A machine-learned model estimated all of the following values to approximate the stated functional; they are not calculations or measurements. Some random noise has been added.

What does ML-estimated r2SCAN give for the best-site segregation energy of the Zr5Si3/Si(111) heterointerface hosting Ti at an interstitial site (remark: an idealized interface)? -2.1 eV.
Property: interstitial binding energy (relative to the existing neutral cluster and a distant neutral interstitial, positive if bound); system: an interstitial Ni atom attached to a vacant site bordered by four Bi in substitutional positions in Ge; ML-estimated HSE06 value: 0.8 eV.
The ML-estimated r2SCAN+rVV10 number for the interfacial work of separation (both surfaces relaxed, impurity retained by the one that binds it more strongly) of an overlayer of Pt(111) on In2O3(11-20) (corundum type) with Ti impurities at 1.2e15 cm⁻² at the buried interface (remark: this method failed a lab check: a work of adhesion's change between two substrates) is about 4.44 J/m2.
The binding energy (positive if they attract) (between neutral defects) for Co_B–Nb_B in hexagonal boron nitride, according to ML-estimated HSE06, is 2.0 eV.
System: the vacancy-centred Bi2SnV cluster in Si (silicon) (remark: all defects neutral); functional: ML-estimated HSE06; total cluster binding energy: about 4.6 eV.
Here the work of separation (relaxed separated slabs minus the joined interface, per unit area, with the impurity on its preferred side) for the TiN(001)/Al-terminated 211 MAX-structured V2AlC(0001) junction incorporating Ti at an areal density of 9.3 nm^-2 (remark: this method has passed no lab check, and failed one on pairs that react) is given by ML-estimated r2SCAN+rVV10 as 3.58 J/m2.
Here the segregation energy per dopant atom for interstitial O at the Fe3Si/SiGe(110) interface (remark: an idealized interface) is given by ML-estimated r2SCAN as -1.8 eV.
What does ML-estimated r2SCAN give for the work of separation (relaxed separated slabs minus the joined interface, per unit area, with the impurity on its preferred side) of an interface holding a sheet density of 2.6e14 H atoms per cm² between Cu(111) and Hf-terminated aluminium diboride-structured HfB2(0001) (remark: not checked against measurements)? 3.4 J/m2.
Modelling the Nb3Au2/Ge(001) interface with a substitutional Al atom (remark: an idealized interface) with ML-estimated r2SCAN, one finds that the dopant segregation energy (best interface site relative to the semiconductor interior, negative if the interface is preferred) is -0.8 eV.
Applied to interstitial S next to interstitial Sc in 2H-WS2 (P63/mmc), ML-estimated HSE06 gives the binding energy (positive if they attract) (between neutral defects) as 1.4 eV.
The table lists the ML-estimated HSE06 E<sub>bind</sub> for neutral defects (> 0 is attractive) for the Au–Sc complex (Au<sub>i</sub>–Sc<sub>Si</sub>) in zinc blende SiGe (long-range-ordered alloy) as 2.36 eV.
The ML-estimated r2SCAN number for the segregation energy of an extra Fe atom between lattice sites at the interface that Ge(001) forms with VSi2 (remark: an idealized interface) is about -3.6 eV.
The ML-estimated r2SCAN number for the dopant segregation energy (positive if the dopant prefers the semiconductor interior to every interface site) of the Fe_i defect at the plane of contact between Lu3Si5 and Ge(110) (remark: an idealized interface) is -3.23 eV.
ML-estimated HSE06 predicts the binding energy of the complex (> 0 is attractive) for neutral defects for a pair made of a strontium substitutional and a cadmium substitutional in diamond-cubic germanium to be about 1.6 eV.
In the case of Zr at an interstitial site paired with C at an interstitial site (Zrᵢ–Cᵢ) in Si, the pair binding energy for neutral defects (energy cost of separating the pair) from ML-estimated HSE06 is 1.6 eV.
System: As_O–Ti_i in monoclinic hafnia (P2_1/c, #14); functional: ML-estimated HSE06; pairing energy (neutral pair from neutral constituents, energy cost of separating the pair): 3.9 eV.
As for the chlorine-zinc pair (Cl$_{Sb}$–Zn$_{Ga}$) in zinc-blende GaSb (F$\bar{4}$3m), the E$_b$ (positive means attraction) for neutral pair from neutral constituents with ML-estimated HSE06 comes out at 1.1 eV.
The ML-estimated r2SCAN+rVV10 value of the relaxed separation work (lower of the values for leaving the impurity on the film or on the substrate) for Cu(111) on B-terminated aluminium diboride-structured TaB2(0001) with B at a coverage of 0.38 ML between them (remark: this method has passed no lab check, and failed one on pairs that react) is about 2.43 J/m2.
